Estimated by a model fitted to DFT

β-Si3N4 (P63/m), In on Si's site next to Ta on Si's site
functional: ML-predicted HSE06
remark: shallow levels aren't counted
(0/-1) charge transition level below the CBM: 1.42 eV

ZnO (P63mc), Cu migration by the interstitial mechanism, wurtzite, charge +2
functional: ML-HSE06
migration barrier: 0.59 eV

GaP (F-43m), As migration by the interstitial mechanism, zinc-blende, charge +1
functional: ML-predicted r²SCAN
migration barrier: 0.6 eV

3C-CSi, Be-on-C substitution complexed with a N-on-Si substitution
functional: estimated HSE06
E_bind for Be_C⁻² + N_Si⁺¹ ⇌ (Be_C–N_Si)⁻¹ (energy cost of separating the pair): 3.08 eV

wurtzite GaN, Ge-on-Ga substitution complexed with a Ta-on-Ga substitution
functional: surrogate HSE06
E_bind for Ge_Ga⁺¹ + Ta_Ga⁺² ⇌ (Ge_Ga–Ta_Ga)⁺³ (energy cost of separating the pair): -0.88 eV

monoclinic HfO2 (P2_1/c), Zr-on-Hf substitution complexed with Na in an interstitial position
functional: ML-estimated HSE06
remark: shallow levels aren't counted
(0/-1) charge transition level above the VBM: 5.45 eV

HfZrO4 (Pc), Na on Hf's site next to Ti on Zr's site, an ordered alloy
functional: estimated HSE06
E_bind for Na_Hf⁰ + Ti_Zr⁰ ⇌ (Na_Hf–Ti_Zr)⁰ (energy cost of separating the pair): 0.45 eV

theta-Al2O3, Ga-on-Al substitution complexed with a N-on-O substitution
functional: ML-estimated HSE06
E_bind for n-type limit, E_F = E_c (energy cost of separating the pair): 0.17 eV

rutile O2Sn (P4_2/mnm), diffusion of interstitial Fe, neutral
functional: ML-predicted r²SCAN
migration barrier: 0.41 eV

cubic O3Y2 (Ia-3), N-on-O substitution complexed with a Zn-on-Y substitution
functional: ML-HSE06
E_bind for neutral pair from neutral constituents (energy cost of separating the pair): 1.87 eV

m-O2Zr, B-on-Zr substitution complexed with a Li-on-Zr substitution
functional: ML-predicted HSE06
remark: shallow levels aren't counted
(+1/0) charge transition level above the VBM: 0.75 eV

InGaZnO4 (P2/m), Ge on Ga's site next to interstitial Zn, an ordered alloy
functional: ML-HSE06
E_bind for E_F = E_v + E_g/2 (energy cost of separating the pair): -0.76 eV

diamond cubic Si, Cl in an interstitial position complexed with Ni in an interstitial position
functional: surrogate HSE06
E_bind for p-type limit, E_F = E_v (energy cost of separating the pair): 0.27 eV

w-AlN, antisite Al on the N sublattice complexed with a Fe-on-Al substitution
functional: surrogate HSE06
E_bind for Al_N⁺¹ + Fe_Al⁰ ⇌ (Al_N–Fe_Al)⁺¹ (energy cost of separating the pair): 2.74 eV

zinc-blende GaSb (F-43m), diffusion of interstitial Sn, +2 charge state
functional: estimated r²SCAN
migration barrier: 1.13 eV

YF3 (Pnma), Ga migration by the interstitial mechanism, orthorhombic, charge +3
functional: ML-estimated HSE06
migration barrier: 1.63 eV